Surrogate-model predictions for real and hypothetical materials.

Task: estimate the ML model of the study of adsorption in HSE06+D4 (starting from r²SCAN's structures) result for the Nb2YBGe2 (011) surface in Cmcm.
Answer: hydrogen adsorption energy E_ads at the HSE06-D4 level -1.06 eV

Q: What does ML-r2SCAN give for the Zr5GeBi3 (21-30) surface in P63/mcm?
A: The Ead of O using r²SCAN is -2.94 eV.